amorphous Si44Sn34Hf22 oxide
functional: ML-r2SCAN+rVV10
remark: a learned potential made the glass
density: 5.10 g/cm³

amorphous S$_{43}$Te$_{43}$Ge$_{14}$
functional: ML-r2SCAN+rVV10
remark: a learned potential made the glass
Young's modulus: 17.1 GPa

Ca$_{5}$Ge$_{3}$ (space group P6$_{3}$/mcm)
functional: ML-DFT-r2SCAN
phonon-limited resistivity at 300 K: 153 μΩ cm

NbNi$_{2}$Sn$_{2}$(001) (space group Pnma)
functional: ML-RPBE
adsorption energy of S by RPBE: -1.07 eV

Ce (001)–B-terminated ReB$_{2}$ (0001) interface
functional: ML-r2SCAN+rVV10
remark: this method failed a lab check
work of separation: 3.65 J/m²

HgGa2S2 (space group R-3m)
functional: ML-r2SCAN+D4
shear modulus: 14.2 GPa

CdGa$_{2}$Se$_{4}$(0001) (space group P$\bar{3}$m1)
functional: ML-r2SCAN+rVV10
ionization energy: 4.96 eV

Ba$_{2}$Mg(BO$_{3}$)$_{2}$ (space group R$\bar{3}$m), Dy substitutional on Ba, under the most favorable growth conditions for the defect
functional: ML-r2SCAN with HSE06 band edges
remark: further charges may be stable
formation energy with Fermi level in mid gap: 1.21 eV

Ca5Y5Ga2Pd2Pt2 (space group Cmce)
functional: ML-DFT-r2SCAN
plasma frequency: 1.93 eV

Mg$_{3}$Cd$_{2}$Te$_{3}$Se$_{2}$ (space group I4/m)
functional: ML-r2SCAN+rVV10
shear modulus: 11.9 GPa

B2GeSe4 (space group C2)
functional: ML-DFT-r2SCAN
electronic permittivity by r2SCAN: 8.9

In0.1875Al0.8125P/AlAs0.8125P0.0625Sb0.125 on In0.17Ga0.83As(110)
functional: ML-HSE06 + spin-orbit coupling
remark: this method failed a lab check
electron barrier from the first layer into the second: 0.16 eV

Rb5Ir2Pt2O12 (space group P4/mnc), (103) surface
functional: ML-DFT-r2SCAN
work function: 4.18 eV

Pd4AlSi (space group Pnma)
functional: ML-DFT-r2SCAN
shear modulus: 47.9 GPa

Hf2Sc6Pt9Au (space group R3m)
functional: ML-DFT-r2SCAN
estimated band gap: 0.00 eV

CuBSeTe (space group Cc), Se vacancy
functional: ML-DFT-HSE06
remark: further charges may be stable
transition level above valence band (0/-1): 0.78 eV

Ba2NbSi2 (space group Ibam)
functional: ML-r2SCAN+rVV10
estimated band gap: 0.00 eV

SrHf$_{4}$N$_{6}$ (space group P2$_{1}$/m)
functional: ML-DFT-HSE06
estimated band gap: 1.94 eV

PbTiS$_{3}$ (space group Pnma), Ti interstitial
functional: ML-DD-RSH-CAM
remark: further charges may be stable
transition level above valence band (+1/0): 1.00 eV

Sc impurity in Al at T = 850 K
functional: ML-DFT-r2SCAN
free energy of segregation to grain boundaries: -0.36 eV

Rb₂Li₂USe₄ (space group C2/m)
functional: ML-r2SCAN+rVV10
shear modulus: 17.9 GPa

F-terminated diamond (110) with a VNi$_{2}$ overlayer
functional: ML-DFT-r2SCAN
interface energy: -2.30 J/m²

AgAlTeSe (space group I212121), F on Se's site, in the growth that favours it most
functional: ML-r2SCAN+rVV10 with HSE06 band edges
remark: further charges may be stable
formation energy with Fermi level in mid gap: 1.93 eV

amorphous Zr30Si26La22Ge22 oxide
functional: ML-DFT-r2SCAN
remark: a learned potential made the glass
static dielectric constant: 13.8

Bi2Ti4O11 (space group C2/c), interstitial H
functional: ML-DFT-HSE06
remark: further charges may be stable
transition level above valence band (0/-1): 3.59 eV

RbTiP2O7 (space group P21/c), P and Rb on each other's sites, charge: 0
functional: ML-r2SCAN+U
energy to exchange two nearby atoms: 6.96 eV

Pmn21 AgCu2PS4(110) on Pmn21 Cu2HgSiSe4(110)
functional: ML-r2SCAN+rVV10
remark: this method failed a lab check
work of separation: 0.39 J/m²

Ni$_{2}$Mg(211) (space group I4/mcm)
functional: ML-RPBE
adsorption energy of OH by RPBE: -0.93 eV

BPS$_{4}$ (space group I222)
functional: ML-r2SCAN and r2SCAN+rVV10
electronic permittivity: 4.54

crystalline TcC on HfO$_{2}$, interfacial oxygen 4.5 nm⁻²
functional: ML-DFT-r2SCAN
remark: a learned potential made the glass; this method failed a lab check
effective work function: 4.46 eV

Rb2SnO2 (space group P-1)
functional: ML-DFT-r2SCAN
formation energy: -1.54 eV/atom

BaMnSc$_{2}$S$_{5}$ (space group Pmc2$_{1}$)
functional: ML-HSEsol
estimated band gap: 2.27 eV